# Machine-learning estimates for real and hypothetical materials (not simulated directly)

Compound	Symmetry	Case	Theory	Remark	Result
R3m InSe(0001) covered by C2/m NbAs₂(001)	-	-	ML-r2SCAN+rVV10 with HSE06 band edges	this method failed a lab check	Schottky barrier height for electrons 0.10 eV
glassy Te-Se-P-Si (27 at.% Se, 24 at.% P and 16 at.% Si, balance Te)	-	-	ML-r2SCAN+rVV10	a learned potential made the glass	Young's modulus 17.0 GPa
Ca₃Zn₃Mo₂O₁₂ (calcium zinc molybdenum oxide)	Ia3̄d, no. 230	V_O	ML-DD-RSH-CAM	further charges may be stable	(+1/0) thermodynamic transition level above the valence band edge 4.38 eV
glassy AlBaSiON (18.4 at.% Al, 16.7 at.% Ba, 7.7 at.% Si, 52.7 at.% O and 4.6 at.% N)	-	-	ML-DFT (r2SCAN)	a learned potential made the glass	ε(0) 11.0
P312 SrGeTeO₆(112̄2)/F4̄3m SiGe(110)	-	-	ML-r2SCAN+rVV10 with HSE06 band edges	-	valence band lineup (film measured from the substrate) -3.96 eV
Al₀.₅Ga₀.₅As₀.₄₃₇₅Sb₀.₅₆₂₅/In₀.₅₆₂₅Al₀.₀₆₂₅Ga₀.₃₇₅P heterostructure, coherently strained to (001)-oriented GaP	-	-	ML-HSE06 + spin-orbit coupling	this method failed a lab check	valence band lineup (first layer measured from the second layer) 1.06 eV
Li₃Mg₆ScSb₄P₂	Cc, no. 9	-	ML-DFT (r2SCAN)	-	me* 0.68 mₑ
BiNbO₄ (bismuth orthoniobate)	Cmmm, no. 65	Oᵢ	ML-hybrid DFT (HSE06)	further charges may be stable	(+1/0) thermodynamic transition level above the valence band edge 0.32 eV
AuGa on top of GaAs(110)	-	-	ML-DFT (r2SCAN)	-	interfacial energy σ 0.77 J/m²
K2LiCu3SnS5	Fddd	-	ML-G0W0 with spin-orbit coupling	-	estimated electronic band gap 2.36 eV
BiIn₂GaS₆ (bismuth indium gallium sulfide)	C2/c, no. 15	-	ML-DFT (r2SCAN)	-	me* 0.61 mₑ
Mn₃Cr₂Ti(PO₄)₆	P1, no. 1	-	ML-r2SCAN+U	-	me* 3.1 mₑ